# Approximate values from a learned model for possibly hypothetical materials (not simulated directly)

| Crystal | Space group | Functional | Remark | Result |
|---|---|---|---|---|
| LaMgB$_{12}$(105) slab | P4/mmm | ML-r2SCAN | - | E$_{surf}$ 1.91 J/m² |
| CrLiP$_{2}$Se$_{6}$ homobilayer | - | ML-r²SCAN+rVV10 | this method failed a lab check | interfacial work of separation 0.249 J/m² |
| LiSrAuGeSe4 | P-1 | ML-r²SCAN+rVV10 | - | formation energy per atom -1.00 eV per atom |
| SrLaAgSe2S | Cmcm | ML-r²SCAN+rVV10 | - | rigidity modulus 24.9 GPa |